Approximate values: calculated results with some random noise added.

Approximate HSE06 binding energy (energy released on pairing) for neutral pair from neutral constituents for a vacancy of Hf next to interstitial H in HfSiO4 (I41/amd): 6.03 eV.
What does approximate r²SCAN give for the interfacial segregation energy relative to bulk In$_{0.5}$Al$_{0.5}$P of an interfacial Be impurity occupying the Al, Ga or In site in the In$_{0.5}$Al$_{0.5}$P-on-In$_{0.5}$Ga$_{0.5}$P(001) heterostructure (impurity sheet density 0.78×10¹⁴ cm⁻²)? -0.21 eV.
For a system consisting of gallium on the aluminum site neighboring interstitial copper (Ga$_{\mathrm{Al}}$–Cu$_{\mathrm{i}}$) in corundum (Al$_2$O$_3$), the approximate HSE06 binding energy (energy released on pairing) for neutral pair from neutral constituents is about 1.13 eV.
Note that the approximate HSE06+SOC valence-band offset (Zn$_{0.5625}$Mg$_{0.4375}$Se$_{0.9375}$Te$_{0.0625}$ minus Hg$_{0.3125}$Zn$_{0.0625}$Cd$_{0.625}$S) for a Zn$_{0.5625}$Mg$_{0.4375}$Se$_{0.9375}$Te$_{0.0625}$/Hg$_{0.3125}$Zn$_{0.0625}$Cd$_{0.625}$S heterostructure on InP(001) is about 0.2 eV.
In this work, the interfacial segregation energy relative to bulk In$_{0.25}$Ga$_{0.75}$As for C in place of As at the interface of In0.25Ga0.75As on GaAs(001) (1.56×10¹⁴ per cm²) at the approximate r²SCAN level is -0.02 eV.
For a Hg$_{0.1875}$Mg$_{0.8125}$Se$_{0.75}$Te$_{0.25}$/CdSe heterostructure on GaSb(001), we find the approximate HSE06+SOC valence-band offset (Hg$_{0.1875}$Mg$_{0.8125}$Se$_{0.75}$Te$_{0.25}$ minus CdSe) to be about -0.12 eV.
Approximate HSE06 | vacancy-mediated tin diffusion on the gallium sublattice in cubic GaP (F$\bar{4}$3m, zinc-blende, -2 charge state) | highest saddle-point energy for solute jumps | 1.78 eV
The value we adopt for the approximate r²SCAN band offset shift (GaAs − Ge) of substitutional Si on the Ge site at the GaAs/Ge(110) interface (impurity sheet density 1.46×10¹⁴ cm⁻²) is about 0.00 eV.
What does approximate r2SCAN+rVV10 with HSE06 band edges give for the valence-band offset (SnS$_2$ minus BN) of BN on SnS2 (remark: this method failed a lab check: barrier for holes)? -0.6 eV.
Based on approximate HSE06, the binding energy (energy released on pairing) for neutral pair from neutral constituents for germanium on the indium site neighboring titanium on the indium site (Ge$_{\mathrm{In}}$–Ti$_{\mathrm{In}}$) in cubic In$_2$O$_3$ is estimated at about -0.5 eV.
This section concerns N on O's site next to a vacancy of Zn in wurtzite ZnO (P63mc) (remark: N_O–v_Zn can rearrange into a lower defect), whose metastable ε(2+/+) − E$_v$ in approximate r²SCAN is about 0.21 eV.
For Ga on Hf's site next to Ga on Hf's site in HfZrO4 (Pc, an ordered alloy), approximate HSE06 gives the metastable E$_c$ − ε(-/2-) as 4.40 eV.
At the approximate HSE06 level, the binding energy (energy released on pairing) for Ge$_{\mathrm{Zr}}^{×}$ + F$_{\mathrm{i}}$′ ⇌ (Ge$_{\mathrm{Zr}}$–F$_{\mathrm{i}}$)′ for germanium on the zirconium site neighboring interstitial fluorine (Ge$_{\mathrm{Zr}}$–F$_{\mathrm{i}}$) in monoclinic ZrO$_2$ (P2$_1$/c) (remark: Ge_Zr–F_i can rearrange into a lower defect; F_i can rearrange into a lower defect) is 0.52 eV.
The ε(+/-) − E$_v$ that approximate PBE0 assigns to hafnium on the silicon site neighboring phosphorus on the silicon site (Hf$_{\mathrm{Si}}$–P$_{\mathrm{Si}}$) in α-quartz SiO$_2$ (remark: Hf_Si–P_Si(-1) has rearranged away from the named sites; the host may rearrange around Hf_Si–P_Si(-1)) is about 5.5 eV.
Applied to Mg on Sc's site next to Si on Sc's site in cubic Sc2O3 (Ia-3), approximate PBE0 gives the ε(2+/+) − E$_v$ as 1.17 eV.
If you need the vacancy formation energy E$_f$ for vacancy-mediated gallium diffusion on the gold sublattice in cubic Au (Fm$\bar{3}$m, fcc), approximate r²SCAN gives about 0.10 eV.
The approximate r²SCAN ε(-/3-) − E$_v$ for lanthanum on the hafnium site neighboring magnesium on the hafnium site (La$_{\mathrm{Hf}}$–Mg$_{\mathrm{Hf}}$) in m-HfO$_2$ (remark: the host may rearrange around La_Hf–Mg_Hf(-1)) is about 0.57 eV.
